Within ML-r2SCAN+rVV10 with HSE06 band edges, Pa-3 SrN2O6(100) on P-3m1 Ge2Sb2Te5(0001) is found to have a valence offset (film less substrate) of -4.9 eV.
Neutral V_Mn in Mn3Al [No. 223] (Mn-rich) was studied in ML-r²SCAN, where its formation energy equals 1.4 eV.
NaCuZrS3 [P21] was studied in ML-r2SCAN+rVV10, where its mean lattice thermal conductivity with one isotope of each element at 300 K by the Boltzmann equation in r2SCAN equals 1.8 W/(m K).
the Ga0.9375Al0.0625Sb–In0.5Al0.125Ga0.375As0.125Sb0.875 heterointerface, coherently strained to (001)-oriented GaSb was studied in ML-HSE06 + spin-orbit coupling (remark: this method failed a lab check), where its electron barrier from the first layer into the second equals -0.2 eV.
the β-Ga0.75Al1.25O3–β-Ga2O3 heterointerface, coherently strained to (001)-oriented β-Ga2O3 was studied in an ML model of a dielectric-dependent hybrid + spin-orbit coupling (remark: this method failed a lab check), where its electron barrier from the first layer into the second equals -1.1 eV.
Within ML-r²SCAN, Ba2SrWO6 [No. 87] is found to have a mean lattice thermal conductivity with one isotope of each element at 300 K by the Boltzmann equation in r2SCAN of 1.0 W/(m K).
Within ML-r²SCAN, Fe9Cu3Si6Ni4Pt6 [No. 64] is found to have a predicted band gap of 0.0 eV.
Within ML-HSE, Ag3(SeO4)F [P-43m] is found to have a predicted band gap of 2.0 eV.
Xe(110) (Fm-3m) grown on CaCd2As2(0001) (P-3m1) was studied in ML-r2SCAN+rVV10 with HSE06 band edges, where its valence offset (film less substrate) equals -4.3 eV.
Within ML-r²SCAN, the (100) surface plane of Lu2Ti2O7 [No. 36] (from the bulk band edges) is found to have an ionization energy of 6.1 eV.
Within ML-r²SCAN, Re3In on amorphous Al2O3 (remark: a learned potential made the glass; this method failed a lab check) is found to have an effective work function of 4.2 eV.
Sr2Y2CdMnO8 [No. 12] was studied in ML-HSE, where its predicted band gap equals 3.1 eV.
Ti13O33 [No. 8] was studied in ML-r2SCAN+U, where its formation energy equals -2.7 eV per atom.
N on O's site in YScO3 [P63cm] (in the growth that favours it most) was studied in ML-r2SCAN with HSE06 band edges (remark: further charges may be stable), where its formation energy with Fermi level in mid gap equals 1.5 eV.
a film of Mo2B(001) (I4/mcm) on AlGaN2(100) (Pmc21) [wurtzite (11-20)] was studied in ML-r2SCAN+rVV10 with HSE06 band edges (remark: this method failed a lab check), where its electron barrier equals 1.5 eV.
NbRh3 on Si(111), with segregated N was studied in ML-r2SCAN with HSE06 band edges (remark: this method failed a lab check), where its electron barrier equals 0.7 eV.